# ML estimates for materials that may not exist (not simulated directly)

ML-r²SCAN+rVV10 with HSE06 band edges predicts that the La2Hf2O7(110)/tetragonal GeO2(100) interface, lattice match 2 has a valence band lineup (La2Hf2O7 measured from GeO2) of 1.42 eV.
ML-DFT-PBEsol gives a (100)-oriented RaBeSn2Mo4O15 surface [P212121] a γ_surf of 0.32 J/m².
ML-r²SCAN+rVV10 predicts that a TaSi2(0001)/AlInP2(100) [zincblende (110)] stack (remark: this method failed a lab check) has an ideal work of separation (W_sep) of 1.78 J/m².
ML-r²SCAN+U predicts that PuNbO5 [C2/m] has a hole eff. mass of 4.9 mₑ.
ML-r²SCAN+rVV10 gives C6H12PON3 [R3m] a ΔEf of -0.22 eV/atom.
ML-DFT-r2SCAN gives Rh in Al at 750 K a free energy of solute segregation to grain boundaries of -0.51 eV.
ML-DFT-HSE06 predicts that amorphous Y0.47Si0.32Al0.21O1.66 (remark: a learned potential made the glass) has a predicted band gap (tail states included) of 5.55 eV.
ML-r²SCAN+rVV10 with HSE06 band edges gives the Re(0001)/single-layer α-In2Se3 (tetrahedral In down) contact (remark: this method failed a lab check) an electron injection barrier of 0.14 eV.
ML-r²SCAN+rVV10 gives a (100)-oriented RbCeSe4 surface [P4/nbm] (from the bulk band edges) an ionization energy of 4.27 eV.
ML-r²SCAN with hybrid band edges predicts that amorphous Sn0.6Hf0.4O2 on GaN (remark: a learned potential made the glass; this method failed a lab check) has an electron tunneling barrier of -0.27 eV.
ML-DFT-r2SCAN gives amorphous Ni63Zr37 (remark: a learned potential made the glass) a dens. of 7.97 g/cm^3.
ML-DFT-r2SCAN gives largely disordered Ni3Hf on top of a-ZrO2 (remark: a learned potential made the glass; this method failed a lab check) an EWF of 3.82 eV.
ML-DFT-r2SCAN gives amorphous Zr0.63W0.23Bi0.14O2.16 (remark: a learned potential made the glass) a dielectric constant κ (static) of 20.3.
ML-DFT-r2SCAN gives amorphous SiO2/HfO2 with a mixed-oxide dipole layer (75% Ba, 25% Lu) (remark: a learned potential made the glass; this method failed a lab check; the HfO2 is largely crystalline) a ΔVth of -1.128 V.
ML-DFT-r2SCAN predicts that amorphous Ge28S39Si30Te3 (remark: a learned potential made the glass) has a dielectric constant κ (static) of 10.8.
ML-r²SCAN with HSE06 band edges gives Nb5Sb4/Ge(001) (remark: this method failed a lab check) an electron injection barrier of 0.57 eV.
ML-DFT-r2SCAN predicts that the (10-10) surface of Gd6P [P-31m] has a WF of 3.02 eV.
ML-DFT-r2SCAN predicts that Be4Te3S [Pmn21] has an optical permittivity ε_opt of 6.44.
ML-r²SCAN with HSE06 band edges gives La2Sn5/Ge(110) (remark: this method failed a lab check) an electron injection barrier of 0.65 eV.
ML-r²SCAN+rVV10 with HSE06 band edges gives the PbClF(001)/CrCl3(0001) interface a valence band lineup (PbClF measured from CrCl3) of 0.26 eV.
ML-r²SCAN+rVV10 gives the (001) surface of CsVO3 (cesium metavanadate) [Pbcm] a γ_surf of 0.32 J/m².
ML-r²SCAN+rVV10 gives amorphous Si97Mo3 oxynitride with 50% N (remark: a learned potential made the glass) a dens. of 2.85 g/cm^3.
ML-DFT-r2SCAN predicts that a (001)-oriented TaMoC surface [P4/nmm] has a DFT-r2SCAN adsorption energy of atomic nitrogen of -0.01 eV.
ML-r²SCAN+rVV10 predicts that a (010)-oriented CsAu2Sb2 surface [Cmmm] has a WF of 1.68 eV.
ML-DFT-r2SCAN gives Mg3Ag on top of a-HfO2 (remark: a learned potential made the glass; this method failed a lab check) an EWF of 3.29 eV.
ML-DFT-r2SCAN predicts that BaCa3ZnCu2Ag3P2 [P63mc] has a Drude plasma energy ħΩ_p of 3.09 eV.
ML-r²SCAN+rVV10 with HSE06 band edges gives Cu(100) on Rb2S(111) (remark: this method failed a lab check) an electron injection barrier of 1.65 eV.
ML-DFT-r2SCAN gives amorphous Ti67La18Al15 oxide (remark: a learned potential made the glass) a dielectric constant κ (static) of 25.3.
ML-r²SCAN+rVV10 predicts that amorphous Y46Si38Al16 oxide (remark: a learned potential made the glass) has a dens. of 3.91 g/cm^3.
ML-r²SCAN+rVV10 with HSE06 band edges gives the Ir(100)/single-layer WS2 contact (remark: this method failed a lab check) an electron injection barrier of 0.94 eV.
ML-DFT-HSE06 predicts that a (101)-oriented TmSc3O6 surface [Pcca] (from the bulk band edges) (remark: 4f levels left out) has an ionization energy of 6.94 eV.
ML-DFT-r2SCAN gives MgBa3S4 [P-4m2] a ΔEf of -2.18 eV/atom.